Surrogate-model predictions

an YH2 (111) [Fm-3m]/ZrTe3 (001) [P21/m] stack was studied in ML-predicted r²SCAN+rVV10, where its work of interfacial separation equals 1.15 J/m2. Within ML-predicted r²SCAN+rVV10, a ZrRh3 (100) [Pm-3m]/KAlF4 (001) [P4/mbm] stack (remark: this method failed a lab check: work of separation) is found to have a work of interfacial separation of 0.25 J/m2. Within ML-predicted r²SCAN+rVV10, Fd-3m YRh2(110) on P6/mmm AlB2(0001) is found to have a work of interfacial separation of 4.44 J/m2. Within ML-predicted r²SCAN+rVV10, a ThTe (111) [Pm-3m]/PrH2 (111) [Fm-3m] stack is found to have a work of interfacial separation of 1.32 J/m2. Fm-3m CoSi2(111) on P-6m2 MoP(0001) was studied in ML-predicted r²SCAN+rVV10, where its work of interfacial separation equals 4.68 J/m2. Pna21 BeSiN2(100) on I4/mmm Rb2HgO2(110) was studied in ML-predicted r²SCAN+rVV10, where its work of interfacial separation equals 1.43 J/m2. a Rb2SnCl6 (100) [Fm-3m]/SrCl2 (110) [Fm-3m] stack was studied in ML-predicted r²SCAN+rVV10, where its work of interfacial separation equals 0.25 J/m2. a Ti2AlN (0001) [P63/mmc]/Ti (10-11) [P63/mmc] stack was studied in ML-predicted r²SCAN+rVV10, where its work of interfacial separation equals 4.6 J/m2. Im-3m W(100) on Fm-3m Co2MnSi(110) was studied in ML-predicted r²SCAN+rVV10, where its work of interfacial separation equals 5.03 J/m2. Within ML-predicted r²SCAN+rVV10, Ni(111) on Mo2C(110) (ζ-Fe2N structure) (remark: this method has passed no lab check, and failed one on pairs that react) is found to have a work of separation (WoS) of 3.94 J/m2. Within ML-predicted r²SCAN+rVV10, a ZrSe3 (001) [P21/m]/GdAlO3 (001) [Pnma] stack is found to have a work of interfacial separation of 0.55 J/m2. a Mo2GaC (0001) [P63/mmc]/LaScO3 (100) [Pnma] stack was studied in ML-predicted r²SCAN+rVV10 (remark: this method failed a lab check: work of separation), where its work of interfacial separation equals 2.09 J/m2. Within ML-predicted r²SCAN+rVV10, Na(110) on S-ended Ti2SC(0001) (211 MAX structure) (remark: this method has passed no lab check, and failed one on pairs that react) is found to have a work of separation (WoS) of 1.7 J/m2. a HoS (100) [Fm-3m]/NiS (11-20) [R3m] stack was studied in ML-predicted r²SCAN+rVV10, where its work of interfacial separation equals 1.79 J/m2. Within ML-predicted r²SCAN+rVV10, a HfRu (100) [Pm-3m]/Mg (0001) [P63/mmc] stack is found to have a work of interfacial separation of 3.43 J/m2. Within ML-predicted r²SCAN+rVV10, a Fe3Al2Si4 (001) [Cmcm]/MgAu (100) [Pm-3m] stack is found to have a work of interfacial separation of 2.53 J/m2. Within ML-predicted r²SCAN+rVV10, a NaHF2 (11-20) [R-3m]/HfO2 (010) [Pbca] stack is found to have a work of interfacial separation of 1.46 J/m2. a W (110) [Pm-3n]/MoGe2 (001) [Pnma] stack was studied in ML-predicted r²SCAN+rVV10, where its work of interfacial separation equals 4.59 J/m2. Within ML-predicted r²SCAN+rVV10, a V3Sb (110) [Pm-3n]/SiO2 (100) [P41212] stack (remark: this method failed a lab check: work of separation) is found to have a work of interfacial separation of 3.56 J/m2. Within ML-predicted r²SCAN+rVV10, a PtSn (10-10) [P63/mmc]/AlInN2 (010) [Pmc21] [wurtzite (10-10)] stack (remark: this method failed a lab check: work of separation) is found to have a work of interfacial separation of 2.08 J/m2. Within ML-predicted r²SCAN+rVV10, a ZrRu (100) [Pm-3m]/SrAg5 (11-21) [P6/mmm] stack is found to have a work of interfacial separation of 2.67 J/m2. Within ML-predicted r²SCAN+rVV10, a La2Sn2O7 (100) [Fd-3m]/RbF (100) [Fm-3m] stack is found to have a work of interfacial separation of 0.41 J/m2. P63/mmc Ti3AlC2(0001) on Fd-3m LuRh2(110) was studied in ML-predicted r²SCAN+rVV10, where its work of interfacial separation equals 4.66 J/m2. a LaPb3 (111) [Pm-3m]/BaSiF6 (11-20) [R-3m] stack was studied in ML-predicted r²SCAN+rVV10 (remark: this method failed a lab check: work of separation), where its work of interfacial separation equals 0.46 J/m2. Within ML-predicted r²SCAN+rVV10, I4/mmm Sr4As2O(001) on I4/mmm K2UO4(001) is found to have a work of interfacial separation of 0.53 J/m2. P63/mmc Ti3Al(0001) on P-3m1 MgBe2N2(0001) was studied in ML-predicted r²SCAN+rVV10 (remark: this method failed a lab check: work of separation), where its work of interfacial separation equals 2.4 J/m2. Within ML-predicted r²SCAN+rVV10, a TlF (100) [Pbcm]/ZrSe3 (001) [P21/m] stack is found to have a work of interfacial separation of 0.29 J/m2. a ScSb (100) [Fm-3m]/Si (110) [Fd-3m] stack was studied in ML-predicted r²SCAN+rVV10 (remark: this method failed a lab check: work of separation), where its work of interfacial separation equals 1.36 J/m2. Within ML-predicted r²SCAN+rVV10, a PrMg (100) [Pm-3m]/Zn2SnO4 (001) [Imma] [spinel (100)] stack (remark: this method failed a lab check: work of separation) is found to have a work of interfacial separation of 2.98 J/m2. Pm-3m LaZn(111) on Pnma LaGaO3(110) was studied in ML-predicted r²SCAN+rVV10 (remark: this method failed a lab check: work of separation), where its work of interfacial separation equals 2.22 J/m2. Within ML-predicted r²SCAN+rVV10, the Pt (111)/Hf-ended SrHfO3 (010) interface (remark: this method failed a lab check: a work of adhesion's change between two substrates) is found to have a work of separation (WoS) of 1.53 J/m2. Within ML-predicted r²SCAN+rVV10, a PtCoO2 (11-20) [R-3m]/ScAl3 (100) [Pm-3m] stack is found to have a work of interfacial separation of 3.52 J/m2.